formula, space group, theory, predicted smallest valence-to-conduction band separation at the same k-point [eV]
In4Al3O9(VO4), R3, ML-HSE06 hybrid DFT, 4.23